Rough figures, taken from calculations and perturbed at random.

Q: What is the approximate r2SCAN segregation energy E_seg from the GaSb interior for substitutional B on the Ga site at the InAs/GaSb(001) interface (1.33×10¹⁴/cm²)? A: -0.1 eV.
The predicted electron barrier height shift for the S impurity occupying Si site 1 in the amorphous Ti0.50Si0.50 contact film on Si (sample 1, neighbouring atoms: 4 Ti and 1 Si), using approximate r2SCAN (VASP, relaxed), is 0.01 eV.
The average segregation energy per defect for a Σ3(112) grain boundary in Cu with S in hole 1 and O in hole 2 and O for its tight atom, according to approximate r2SCAN, is -0.63 eV.
Based on approximate r2SCAN, the E(0/+) - E_VBM for the F–N complex (F_i–N_O) in IGZO (P2/m, ordered arrangement of the alloy atoms) (remark: N_O–F_i(+1) can rearrange into a lower defect; the host may rearrange around N_O–F_i(+1); N_O–F_i(0) can rearrange into a lower defect; the host may rearrange around N_O–F_i(0); N_O–F_i can rearrange into a lower defect) is estimated at about 0.94 eV.
The approximate r2SCAN E(-/0) - E_VBM for the vacancy–vacancy complex (V_Si–V_Si) in 4H-silicon carbide (remark: v_Si–v_Si(0) can rearrange into a lower defect; v_Si–v_Si(-1) can rearrange into a lower defect; the host may rearrange around v_Si–v_Si(-1)) is about 1.2 eV.
Method: approximate r2SCAN; property: segregation energy at the most favorable site; structure: the Ti impurity in Rh at T = 400 K; value: -0.4 eV.
Density functional theory with approximate r2SCAN puts the migration barrier in all three dimensions for B_i migration in fcc rhodium metal (Fm-3m) at 2.16 eV.
With exchange and correlation described by approximate HSE06, the metastable E(2-/-) - E_VBM for interstitial H next to interstitial H in ZrSiO4 (I41/amd) is 5.40 eV.
